Approximate values from a learned model for real and hypothetical materials (not simulated directly)

ML-r²SCAN run on a-(Ge0.69Zr0.17Si0.14)O2 (remark: a learned potential made the glass) finished: low-frequency dielectric constant = 7.14
ML-r²SCAN run on a-S-Ge-Se (30 at.% Ge and 27 at.% Se, balance S) (remark: a learned potential made the glass) finished: low-frequency dielectric constant = 6.33